Machine-learning estimates, not calculations

estimated r2SCAN+rVV10 predicts that Pm-3m ErMg(110) on Fm-3m Pt(110) has an interfacial work of separation of 5.1 J/m².
estimated r2SCAN+rVV10 gives Pmmn Cu3Al (100) grown on Fm-3m Co (111) an interfacial work of separation of 4.12 J/m².
estimated r2SCAN+rVV10 gives F-43m ZnTe (100) grown on P4/nmm BaHCl (001) an interfacial work of separation of 0.45 J/m².
estimated r2SCAN+rVV10 predicts that Fm-3m CaF2 (111) grown on Fm-3m NaF (100) has an interfacial work of separation of 0.44 J/m².